# Learned estimates of DFT results (not first-principles results)

When a (1 1 0)-oriented surface of CuBS$_{2}$ (space group C2/c) is calculated with ML-r²SCAN+rVV10, the γ$_{surf}$ is 0.29 J m-2.
When a (0 0 1)-oriented surface of MgSn$_{2}$In$_{4}$ (space group Cmmm) is calculated with ML-DFT-r2SCAN, the γ$_{surf}$ is 0.39 J m-2.
We ran ML-r²SCAN+rVV10 on a (2 0 -1)-oriented surface of SnCdS$_{2}$ (space group P2$_{1}$/m) and found that its γ$_{surf}$ is 0.42 J m-2.
We ran ML-DFT-PBEsol on the (101) surface of BaNbO3 (space group Pnma) and found that its γ$_{surf}$ is 1.28 J m-2.
We ran ML-DFT-r2SCAN on a (1 2 1)-oriented surface of Ta$_{5}$Re$_{2}$Y$_{8}$Al$_{5}$ (space group I4/m) and found that its γ$_{surf}$ is 1.54 J m-2.
We ran ML-DFT-r2SCAN on a (1 1 0)-oriented surface of Pd$_{2}$TiO$_{6}$ (space group Cmmm) and found that its γ$_{surf}$ is 1.21 J m-2.
When the (310) surface of Cs2Te2Se5 (space group Cmc21) is calculated with ML-r²SCAN+rVV10, the γ$_{surf}$ is 0.26 J m-2.
When a (1 0 0)-oriented surface of TlIn$_{3}$Se$_{4}$ (space group I422) is calculated with ML-DFT-r2SCAN, the γ$_{surf}$ is 0.20 J m-2.
When a (2 0 3)-oriented surface of LaSrF (space group P4/nmm) is calculated with ML-DFT-r2SCAN, the γ$_{surf}$ is 0.50 J m-2.
When the (001) surface of Gd2TlBi4BTeO11 (space group P21) is calculated with ML-r²SCAN+rVV10, the γ$_{surf}$ is 0.52 J m-2.
When a (11-20)-oriented surface of Sr$_{3}$Ti$_{3}$O$_{7}$ (space group P-3) is calculated with ML-r²SCAN+rVV10, the γ$_{surf}$ is 1.17 J m-2.
When a (3 1 2)-oriented surface of Fr$_{2}$PtH$_{6}$ (space group Imm2) is calculated with ML-DFT-r2SCAN, the γ$_{surf}$ is 0.15 J m-2.